Estimated by a model fitted to DFT

Q: What does estimated HSE06 give for C on Si's site next to interstitial Si in diamond cubic Si (Fd-3m)?
A: The binding energy (positive if they attract) (Fermi level at the valence band's top) is 0.77 eV.

Q: What does ML-estimated HSE06 give for a Si atom occupying a B lattice site complexed with a Zn atom occupying a B lattice site in h-BN?
A: The binding energy (positive if they attract) (Si_B(0) + Zn_B(-1) → Si_B–Zn_B(-1)) is 0.5 eV.

Q: What does ML-estimated HSE06 give for a Sn atom occupying an Al lattice site complexed with interstitial Li in α-Al₂O₃?
A: The binding energy (positive if they attract) (Fermi level at mid-gap) is -0.36 eV.

Q: What does estimated HSE06 give for a La atom occupying an Al lattice site complexed with a S atom occupying a N lattice site in AlN (aluminum nitride)?
A: The binding energy (positive if they attract) (La_Al(+1) + S_N(+1) → La_Al–S_N(+2)) is -0.26 eV.

Task: estimate the ML-estimated HSE06 result for a S atom occupying an O lattice site complexed with interstitial Co in ferroelectric orthorhombic HfO₂.
Answer: binding energy (positive if they attract) (S_O(+6) + Co_i(+2) → S_O–Co_i(+8)) -1.85 eV

Q: What does ML-HSE06 give for Te at a substitutional site complexed with interstitial K in Ge?
A: The binding energy (positive if they attract) (Te_Ge(+2) + K_i(+1) → Te_Ge–K_i(+3)) is -0.5 eV.

Task: estimate the ML-predicted HSE06 result for vanadium at a substitutional site complexed with interstitial Li in cubic diamond (C).
Answer: binding energy (positive if they attract) (vanadium_C(+1) + Li_i(+1) → vanadium_C–Li_i(+2)) 0.01 eV

Task: estimate the estimated HSE06 result for a N atom occupying a Te lattice site complexed with a Se atom occupying a Te lattice site in ZnTe (zinc telluride).
Answer: binding energy (positive if they attract) (N_Te(-1) + Se_Te(0) → N_Te–Se_Te(-1)) 0.05 eV

Task: estimate the ML-predicted HSE06 result for a Te atom occupying an O lattice site complexed with a W atom occupying a Si lattice site in zircon (ZrSiO₄).
Answer: binding energy (positive if they attract) (Te_O(0) + W_Si(+2) → Te_O–W_Si(+2)) 0.74 eV

Task: estimate the ML-HSE06 result for a Ba atom occupying a Zr lattice site complexed with an In atom occupying a Zr lattice site in HfZrO₄ (hafnium zirconium oxide) (Pc, no. 7) (chemically ordered alloy).
Answer: binding energy (positive if they attract) (Ba_Zr(-2) + In_Zr(-1) → Ba_Zr–In_Zr(-3)) -0.16 eV

Q: What does ML-predicted HSE06 give for a Li atom occupying an In lattice site complexed with interstitial Ni in bixbyite In₂O₃ (Ia-3, no. 206)?
A: The binding energy (positive if they attract) (Li_In(-2) + Ni_i(+2) → Li_In–Ni_i(0)) is 3.03 eV.

Q: What does surrogate HSE06 give for a Sr atom occupying an In lattice site complexed with a Sr atom occupying an In lattice site in InP (indium phosphide)?
A: The binding energy (positive if they attract) (Sr_In(-1) + Sr_In(-1) → Sr_In–Sr_In(-2)) is -0.33 eV.

Task: estimate the estimated HSE06 result for a Ga atom occupying a Sr lattice site complexed with a Sc atom occupying a Ti lattice site in tetragonal SrTiO₃.
Answer: binding energy (positive if they attract) (Ga_Sr(-1) + Sc_Ti(-1) → Ga_Sr–Sc_Ti(-2)) -0.05 eV

Q: What does ML-estimated HSE06 give for a Ta atom occupying a Ga lattice site complexed with a Ti atom occupying a Ga lattice site in beta-Ga₂O₃?
A: The binding energy (positive if they attract) (Ta_Ga(+2) + Ti_Ga(+1) → Ta_Ga–Ti_Ga(+3)) is -0.61 eV.

Task: estimate the estimated HSE06 result for a Ge atom occupying a Si lattice site complexed with interstitial Be in low quartz (SiO₂).
Answer: binding energy (positive if they attract) (Ge_Si(-1) + Be_i(0) + e⁻ → Ge_Si–Be_i(-2)) 1.29 eV

Task: estimate the ML-predicted HSE06 result for a Re atom occupying a Zn lattice site complexed with interstitial F in ZnO (zinc oxide).
Answer: binding energy (positive if they attract) (Re_Zn(+2) + F_i(-1) → Re_Zn–F_i(+1)) 1.19 eV

Task: estimate the estimated HSE06 result for a B atom occupying a C lattice site complexed with a Sn atom occupying a C lattice site in 3C-SiC (F-43m, no. 216).
Answer: binding energy (positive if they attract) (between neutral defects) 1.05 eV

Q: What does ML-estimated HSE06 give for a B atom occupying a Ti lattice site complexed with a Sn atom occupying a Ti lattice site in anatase (TiO₂)?
A: The binding energy (positive if they attract) (B_Ti(-1) + Sn_Ti(0) → B_Ti–Sn_Ti(-1)) is 0.18 eV.

Q: What does ML-HSE06 give for a Cl atom occupying an O lattice site complexed with a Mg atom occupying a Sn lattice site in rutile SnO₂?
A: The binding energy (positive if they attract) (Cl_O(+1) + Mg_Sn(-1) → Cl_O–Mg_Sn(0)) is 1.63 eV.

Q: What does ML-estimated HSE06 give for Mg on La's site next to interstitial Li in hexagonal La2O3 (P-3m1)?
A: The binding energy (positive if they attract) (Mg_La(-1) + Li_i(0) → Mg_La–Li_i(-1)) is 0.49 eV.

Task: estimate the estimated HSE06 result for As on O's site next to N on O's site in MgO (Fm-3m).
Answer: binding energy (positive if they attract) (As_O(0) + N_O(0) → As_O–N_O(0)) 1.29 eV

Task: estimate the estimated HSE06 result for Fe on Si's site next to Sn on Si's site in beta-Si3N4 (P63/m).
Answer: binding energy (positive if they attract) (Fe_Si(+1) + Sn_Si(0) → Fe_Si–Sn_Si(+1)) 0.12 eV

Task: estimate the ML-predicted HSE06 result for an Al atom occupying a Zr lattice site complexed with a native O interstitial in monoclinic ZrO₂.
Answer: binding energy (positive if they attract) (between neutral defects) 1.16 eV

Q: What does ML-predicted HSE06 give for Y on Hf's site next to a vacancy of O in HfSiO4 (I41/amd)?
A: The binding energy (positive if they attract) (Y_Hf(-1) + v_O(+2) → Y_Hf–v_O(+1)) is 0.91 eV.